Task: estimate the ML-r2SCAN meta-GGA result for Ta2Ti4RuNO4 [C2/m].
Answer: enthalpy of formation -2.11 eV per atom

Q: What does ML-HSE06 + spin-orbit coupling give for a GaAsSb (43.75% Sb)/InAsP (43.75% P) heterostructure, (001) orientation, at the in-plane lattice constant of In0.8125Al0.1875P (remark: this method failed a lab check)?
A: The valence band lineup (GaAs0.5625Sb0.4375 measured from InAs0.5625P0.4375) is 0.42 eV.

Q: What does ML-r2SCAN+rVV10 with HSE06 band edges give for SiO2(10-10) (P3221) with a TiAl3(101) (I4/mmm) overlayer (remark: this method failed a lab check)?
A: The Ec − EF at the interface is 2.80 eV.

Task: estimate the ML-r2SCAN meta-GGA result for crystalline Ru3Zr in contact with Al2O3 (remark: a learned potential made the glass; this method failed a lab check).
Answer: effective work function of the metal on the dielectric 4.26 eV

Task: estimate the ML-GW (G0W0@HSE06) result for InAlS2 [I4/mcm].
Answer: predicted band gap 0.78 eV

Task: estimate the ML-r2SCAN meta-GGA result for aluminum dissolved at low concentration in titanium (Ti) [P63/mmc].
Answer: dissolution energy from the elemental solute -1.01 eV

Task: estimate the ML model of a dielectric-dependent hybrid + spin-orbit coupling result for a β-Al0.75In0.25GaO3/β-(Al0.25Ga0.75)2O3 heterostructure, (010) orientation, at the in-plane lattice constant of β-Al1.25Ga0.75O3 (remark: this method failed a lab check).
Answer: conduction band lineup (β-Al0.5Ga1.5O3 measured from β-Al0.75In0.25GaO3) 0.03 eV

Task: estimate the ML-r2SCAN meta-GGA result for a neutral Al vacancy in TiCrAlC [P63mc] (Al-rich).
Answer: formation energy 2.88 eV

Task: estimate the ML-HSE06 hybrid DFT result for Sn6As7P [P1].
Answer: predicted band gap 0.72 eV

Q: What does ML-r2SCAN+rVV10 give for 1L BiOI contacted by Y(0001)?
A: The unrelaxed work of adhesion is 1.30 J/m^2.

Task: estimate the ML-r2SCAN+rVV10 with HSE06 band edges result for As2Se3(010) (P21/c) with a WSi2(001) (I4/mmm) overlayer (remark: this method failed a lab check).
Answer: Ec − EF at the interface 1.14 eV

Task: estimate the ML-r2SCAN+rVV10 result for TlSbSeS [P-1] (remark: without LO-TO splitting).
Answer: highest Γ-point phonon frequency 297 cm-1